Machine-learning estimates, not calculations

[ML-HSE06] rhombohedral perovskite LaAlO3, Nb on La's site next to Sr on La's site (remark: shallow levels aren't counted): energy of the +2/+1 transition below the conduction band bottom = 5.25 eV
[ML-HSE06] ZnO in P63mc, 0 state of Ge_Zn–V_Zn pair, wurtzite: kinetic barrier to long-range diffusion = 1.79 eV
[ML-estimated HSE06] bixbyite In2O3, nearest-neighbor pair of a carbon atom at an interstitial site and copper in place of one indium atom: complex binding energy, Cu_In(-1) + C_i(+4) → Cu_In–C_i(+3) = 3.35 eV
[ML-predicted HSE06] zinc-blende SiGe in F-43m, single Au atom replacing Ge adjacent to a single Ga atom replacing Si, an ordered alloy: binding energy in the neutral charge state = 0.77 eV
[ML-predicted HSE06] C in Fd-3m, Ti migration by the vacancy mechanism, diamond-cubic, on C's site, paired with a vacancy of C, charge -2: activation energy for migration = 8.47 eV
[ML-HSE06] beta-Si3N4, nearest-neighbor pair of a Mg atom occupying a Si site and As at a N site: binding energy (positive if they attract) (Fermi level at mid-gap) = 0.04 eV
[ML-predicted HSE06] romarchite (SnO), nearest-neighbor pair of P on the O site and a Mg_Sn substitution: binding energy in the neutral charge state = 0.52 eV
[ML-predicted HSE06] quartz (SiO2) in P3221, complex of N replacing an O atom and a Nb atom occupying a Si site: binding energy (positive if they attract) (N_O(-1) + Nb_Si(+1) → N_O–Nb_Si(0)) = 2.29 eV
[ML-predicted HSE06] CaF2 in Fm-3m, complex of Y on the Ca sublattice and the Ta_Ca substitutional defect at nearest-neighbour separation (remark: shallow levels aren't counted): transition level above valence band (+3/+2) = 4.7 eV
[ML-predicted HSE06] Si-I, complex of a single Cr interstitial and the Ag_Si substitutional defect at nearest-neighbour separation (remark: shallow levels aren't counted): transition level above valence band (+1/0) = 0.41 eV
[surrogate HSE06] alpha-quartz GeO2 in P3121, Mo on the Ge site paired with P replacing a Ge atom: charge-conserving binding energy for Mo_Ge(0) + P_Ge(+1) → Mo_Ge–P_Ge(+1) = 0.4 eV
[surrogate HSE06] anatase TiO2, nearest-neighbor pair of silicon substituting for oxygen and boron substituting for titanium (remark: shallow levels aren't counted): E(+5/+3) − E_VBM = 2.33 eV
[ML-HSE06] beta-SiC, complex of Cl on the Si site and Se replacing a Si atom (remark: shallow levels aren't counted): E(+2/+1) − E_VBM = 1.3 eV
[ML-predicted HSE06] monoclinic ZrO2 in P21/c, nearest-neighbor pair of a C_i interstitial and barium substituting for zirconium: stabilization energy of the pair in Ba_Zr(-2) + C_i(+4) → Ba_Zr–C_i(+2) = 2.35 eV
[ML-HSE06] α-Al2O3 in R-3c, B in place of one Al atom paired with substitutional C on the O sublattice: binding energy of the pair in charge state -1 = 1.1 eV
[ML-predicted HSE06] monoclinic HfO2 in P21/c, substitutional lanthanum on the hafnium sublattice paired with a cobalt interstitial: Fermi-level-dependent binding energy at the conduction band's bottom = 0.19 eV
[ML-estimated HSE06] bulk 2H-WS2, carbon in place of one sulfur atom beside a silver atom occupying a tungsten site: binding energy, neutral complex from neutral partners = 0.92 eV
[ML-HSE06] rutile SnO2, Se occupying one O site in the first coordination shell of the Ni_i defect: binding energy (attraction positive) for Se_O(0) + Ni_i(+1) → Se_O–Ni_i(+1) = 0.3 eV
[ML-HSE06] wurtzite AlN in P63mc, complex of scandium in place of one aluminum atom and tellurium at a nitrogen site: association energy for Sc_Al(0) + Te_N(+1) → Sc_Al–Te_N(+1) = 0.18 eV
[estimated HSE06] α-Ge, Sn on Ge's site next to interstitial Mn (remark: shallow levels aren't counted): (+1/0) level measured from the valence band maximum = 0.64 eV
[ML-estimated HSE06] HfZrO4 in Pc, V_Zr-F_i pair, an ordered alloy (remark: shallow levels aren't counted): thermodynamic 0/-1 level above the valence band = 1.07 eV
[ML-r2SCAN] InP in F-43m, chromium migration by the interstitial mechanism, zinc-blende, charge +2: migration barrier = 0.96 eV
[ML-estimated HSE06] bulk hexagonal BN, nearest-neighbour configuration of a single C atom replacing N and an interstitial Cl atom: binding energy (attraction positive) for C_N(-1) + Cl_i(+1) → C_N–Cl_i(0) = 2.88 eV
[estimated HSE06] A-La2O3, C_O-Cl_i complex (remark: shallow levels aren't counted): location of ε(+5/+3) above the valence band edge = 2.45 eV
[ML-estimated HSE06] bulk 2H-WSe2, C on the Se sublattice directly beside one Ni atom in an interstitial position: neutral-state association energy = 1.45 eV
[surrogate r2SCAN] zinc-blende ZnTe, interstitial Ge atoms in charge state +2: migration barrier = 0.95 eV
[estimated HSE06] beta-Ga2O3 in C2/m, Sr on Ga's site next to a vacancy of Ga (remark: shallow levels aren't counted): transition level above valence band (-1/-2) = 2.21 eV
[surrogate HSE06] molybdenite (MoS2) in P63/mmc, nearest-neighbour pair of Ta on the Mo sublattice and Ba occupying one Mo site: pair binding energy (Ba_Mo(0) + Ta_Mo(-1) + h⁺ → Ba_Mo–Ta_Mo(0)) = 0.59 eV
[ML-HSE06] zinc-blende GaSb, one Be atom in place of a host Ga atom and a single F interstitial side by side (remark: shallow levels aren't counted): E(0/-2) − E_VBM = 0.43 eV
[ML-HSE06] cubic Sc2O3, complex of a single Cl atom replacing O and substitutional Si on the O site at nearest-neighbour separation: stabilization energy of the pair in Cl_O(+1) + Si_O(-2) → Cl_O–Si_O(-1) = 1.08 eV
[ML-estimated HSE06] tetragonal SrTiO3 in I4/mcm, Ag on Sr's site next to a vacancy of Sr (remark: shallow levels aren't counted): transition level above valence band (+1/0) = 0.58 eV
[surrogate r2SCAN] Ta in Im-3m, In_Ta–V_Ta complex, bcc: migration enthalpy = 0.95 eV